Estimates, from a fitted model

For each compound: ML-estimated thermal conductivity κ [W/m·K]; ML-estimated Vickers hardness H_V [gigapascals]
ZrI$_{4}$ = 0.75 0.78
HfZnNb = 18 4.9
Cs$_{0.1}$Li$_{0.9}$CoO$_{2}$ = 7.5 8
Cu$_{3}$NbS$_{3.92}$Se$_{0.08}$ = 3.8 3.3
Ni$_{9}$K$_{6}$P$_{8}$O$_{32}$ = 3.8 5.6
TeCl$_{2}$ = 1.2 0.9
AgCuF3 = 1.4 1.6
TmHo$_{2}$SbS$_{7}$ = 0.79 3.1
FeAsSe$_{3}$ = 3.1 1.6
Si$_{2.25}$Ge$_{0.75}$N$_{3.71}$O$_{0.22}$ = 19 22
Co$_{5}$Y$_{3}$O$_{12}$ = 7.7 15
monoclinic SrNa$_{2}$CuV$_{2}$O$_{8}$ (C2/c) = 1.8 4.3
Ca$_{6}$Sb$_{2}$Pd$_{7}$ = 32 3.4
Zr$_{1.12}$Pt$_{0.09}$Ge$_{0.81}$Cu$_{0.98}$ = 11 7.4
Gd0.97Sc0.03VO4 = 7.9 6.2
BiCeOSe2 = 0.8 2.3
KZnBr3 = 0.58 0.49
InBe$_{3}$Si$_{3}$As$_{7}$ = 16 7.8
GaSbSe = 2.9 2.3
Br2O5 = 2.2 1.6
Dy3AlS6 = 1.6 4.2
Sb$_{2}$Ag$_{9}$S$_{3}$Cl$_{13}$ = 0.19 0.64
Al0.93Ga0.07N = 35 18
Mg2Ge0.29Si0.71 = 4.0 5.4